At the ML-r2SCAN+rVV10 and r2SCAN level, Ca2MgSb2 (I-43d) shows an intensity of the strongest infrared line of 582 km/mol.
At the ML-r2SCAN+U and HSE06 level, Ni5OF8 (Immm) shows an intensity of the strongest infrared line of 830 km/mol.
At the ML-r2SCAN meta-GGA level, Na5NbO5 (C2/c) shows an intensity of the strongest infrared line of 1060 km/mol.
At the ML-r2SCAN+U and HSE06 level, Rb2Li5MnNi5Pd2O16 (C2/m) shows an intensity of the strongest infrared line of 3163 km/mol.